Surrogate-model predictions

[estimated HSE06] zinc-blende GaAs, Cl-on-As substitution with the Co_i defect as its nearest neighbour (remark: shallow levels aren't counted): transition level above valence band (+3/+1) = 0.5 eV
[ML-predicted HSE06] c-Si, extra, interstitial Si atom paired with a Si_i interstitial: pair binding energy (Si_i(0) + Si_i(0) → Si_i–Si_i(0)) = 3.64 eV
[ML-HSE06] wurtzite GaN (P63mc), substitutional As on the N site in the first coordination shell of As substituting for Ga: neutral-state association energy = 0.79 eV
[ML-HSE06] wurtzite AlN, Nb_Al-Na_i pair: binding energy (positive if they attract) (between neutral defects) = 1.46 eV